Estimates, from a fitted model

For each compound: ML-estimated highest phonon frequency [meV]; ML-estimated compression modulus [GPa]; ML-estimated atomic volume [Å³]; ML-estimated melting point [K]; ML-estimated hardness [GPa]
beryllium indium fluoride Be2In3F13: 113 27.9 13.6 940 2.83
CsAlH4 (cesium aluminum hydride): 224 9.1 19.8 520 1.22
BaKBSe3: 94.5 20.2 30 1000 1.44
Sr2Sb2Mn3S2: 33.8 42.6 25 1500 2.46
Ba0.92Sr0.08SO4: 148 57 14.3 1200 1.54
TiFeBi0.66Nd0.34PbO6 (P4mm, no. 99): 89.2 104 12.8 1400 4.94
rubidium copper chloride Rb6CuCl8: 27.3 16.9 32 760 0.74
Cs1.98Li0.02TiCl6: 44.5 12.4 30 830 1.05
Cr3In2O12: 124 29.0 15.9 1000 4.01
Cu1.9Zn0.1H3ClO3: 358 44.8 10.8 820 2.86
potassium cesium silver oxide K1.4Cs0.6Ag4O3: 68.9 37.4 21 950 1.85
FeH2MoO5: 282 46.5 11.5 900 3.10
TeS: 39.2 17.0 28 590 1.03
thallium platinum chloride Tl3PtCl5: 36.6 19.5 28 680 0.64
Fe2Tl6Sb2O8F5: 88.1 55 16.6 980 2.05
zirconium manganese iron telluride Zr6.22Mn0.292Fe0.438Te2.05: 30.6 109 21 1900 6.1
Al-Tm-Pt compound AlTmPt: 37.5 127 18.8 2000 6.1
YbSr2SbO6: 92.4 141 13.7 2400 9.2
ordered Ba0.4Ca0.6F2: 45.0 67 15.7 1500 1.64
lead bismuth oxide PbBi2O6: 77.4 88 14.8 1200 4.23
GaP0.61As0.39 (F-43m): 45.9 81 21 1500 8.2
TaReO4: 96.1 246 11.3 1900 13.1
rubidium strontium chromium sulfide Rb2Sr2Cr3S12: 62.3 23.0 25 1000 2.12
ReLi2Cl2O6: 126 17.6 16.0 540 1.70